# Properties predicted by machine learning for possibly hypothetical materials (not first-principles results)

ML-r2SCAN+U predicts that NiMnSc$_2$O$_6$ (nickel manganese scandium oxide) in #14 has a vibrational contribution to the free energy at 100 K of 70.3 meV per atom.

ML-r2SCAN+rVV10 shifted to the HSE06 gap gives RaSr$_2$Se$_3$ (radium strontium selenide) in #164 a RI at 589 nm (along c) of 2.29.

ML-r2SCAN meta-GGA gives Sr$_2$Sc$_6$CdB$_4$Ir$_{11}$ in #127 a first (lowest) plasmon energy of 13.6 eV.

ML-r2SCAN with spin–orbit coupling gives Mg$_6$Sn$_2$Si (magnesium tin silicide) in #71 a r2SCAN E$_g$ w/ SOC of 0.14 eV.

ML-r2SCAN+rVV10 gives NaRuO(PO$_4$) in #15 a saturation magnetization of 0.000 T.

ML-r2SCAN meta-GGA gives BiTiSbO6 in P1 a piezoelectric coefficient d$_{33}$ maximized over crystal orientation of 6.6 pC/N.

ML-DD-r2SCANH with spin-orbit coupling predicts that Mg2CuO3 in P-3m1 has a DD-r2SCANH minimum direct gap minus fundamental gap of 0.185 eV.

ML-r2SCAN with spin–orbit coupling gives N$_{13}$H$_{10}$CrO$_5$S in #2 a linear spin-splitting coefficient of the conduction band of 0.0000 eV Å.